Surrogate-model predictions

According to ML-predicted HSE, migration of the S interstitial in 3C-SiC (singly positive) has a migration barrier of 1.93 eV. At the ML-estimated r²SCAN level, C migration by the vacancy mechanism in In2O3 (Ia-3) (bixbyite, on O's site, paired with a vacancy of O, charge 0) shows a migration barrier of 1.93 eV. At the ML-estimated r²SCAN level, migration of the Fe interstitial in corundum Al2O3 (net charge 0) shows a migration barrier of 2.16 eV. According to ML-estimated r²SCAN, migration of the Ti interstitial in zinc-blende ZnS (doubly positive) has a migration barrier of 1.24 eV. At the ML-estimated r²SCAN level, B migration by the interstitial mechanism in GaSb (F-43m) (zinc-blende, charge +3) shows a migration barrier of 0.79 eV. At the surrogate HSE level, migration of the S interstitial in Al1 As1 (doubly positive) shows a migration barrier of 1.36 eV. At the ML-HSE level, migration of the vanadium interstitial in tetragonal SnO (net charge +4) shows a migration barrier of 1.16 eV. According to estimated HSE, diffusion of Y-site B via Y vacancies in bixbyite Y2O3 (triply negative) has a migration barrier of 2.19 eV. According to ML-predicted r²SCAN, migration of the N interstitial in O1 Zn1 (net charge 0) has a migration barrier of 1.29 eV. According to ML-HSE, migration of the Ta interstitial in tetragonal ZrO2 (net charge +5) has a migration barrier of 2.69 eV.